Properties predicted by machine learning (not calculations).

## Ir$_{3}$Ru/amorphous HfO$_{2}$, with 4.5 O/nm² at the interface
ML-DFT (r2SCAN) results
remark: a learned potential made the glass; this method failed a lab check
effective metal work function: 5.39 eV

## PbBe/amorphous ZrO$_{2}$
ML-DFT (r2SCAN) results
remark: a learned potential made the glass; this method failed a lab check
effective metal work function: 3.76 eV